ML-DFT (r2SCAN) gives Ag1 Co3 N1 (No. 221) an elastic shear modulus of 95 GPa.

ML-DFT (r2SCAN) predicts that Sc$_{6}$PdP$_{2}$S$_{3}$ (C2/m) has an elastic shear modulus of 56 GPa.